Estimated by a model fitted to DFT

tetragonal Ti₅Te₄(100) on a cubic BaF₂(110) substrate by surrogate r2SCAN+rVV10 (remark: this method failed a lab check: work of separation) → work of separation 0.16 J/m²
hexagonal AlB₂(10-11) on a monoclinic As₂Te₃(100) substrate by surrogate r2SCAN+rVV10 (remark: this method failed a lab check: work of separation) → work of separation 0.42 J/m²
face-centered cubic Au(111) on an orthorhombic IrGe(001) substrate by surrogate r2SCAN+rVV10 → work of separation 2.19 J/m²
tetragonal Ti₂N(111) on a cubic GaAs(100) substrate by surrogate r2SCAN+rVV10 (remark: this method failed a lab check: work of separation) → work of separation 2.91 J/m²
MgCu2-type YNi₂(110) on a cubic Tl₂PtCl₆(110) substrate by surrogate r2SCAN+rVV10 (remark: this method failed a lab check: work of separation) → work of separation 2.3 J/m²
cubic GaN(110) on a cubic ScPtSb(110) substrate by surrogate r2SCAN+rVV10 → work of separation 2.04 J/m²
cubic ZnS(100) on a cubic BaF₂(111) substrate by surrogate r2SCAN+rVV10 → work of separation 0.53 J/m²
cubic MgSe₂(110) on a chalcopyrite-type ZnSnSb₂(110) substrate by surrogate r2SCAN+rVV10 → work of separation 0.82 J/m²
SiO₂(100) [P4₁2₁2] on a hexagonal MoS₂(0001) substrate by surrogate r2SCAN+rVV10 → work of separation 0.67 J/m²
orthorhombic NbB(010) on a trigonal SrMg₂N₂(0001) substrate by surrogate r2SCAN+rVV10 (remark: this method failed a lab check: work of separation) → work of separation 2.06 J/m²
Cmcm CaAg(001) on F-43m ZnSe(110) by surrogate r2SCAN+rVV10 (remark: this method failed a lab check: work of separation) → work of separation 1.24 J/m²
Al3Sc(111) on LiYF4(101) (scheelite structure) by surrogate r2SCAN+rVV10 (remark: this method failed a lab check: a work of adhesion's change between two substrates) → work of separation 0.51 J/m²
cubic CsCl(110) on a cubic perovskite KMgH₃(100) substrate by surrogate r2SCAN+rVV10 → work of separation 0.24 J/m²
B2 ThTe(111) on a cubic CoSi₂(111) substrate by surrogate r2SCAN+rVV10 → work of separation 2.63 J/m²
tetragonal Nb₅Se₄(110) on a monoclinic Pt₅Se₄(001) substrate by surrogate r2SCAN+rVV10 → work of separation 1.08 J/m²
orthorhombic MoGe₂(100) on a B2 SmRh(100) substrate by surrogate r2SCAN+rVV10 → work of separation 3.79 J/m²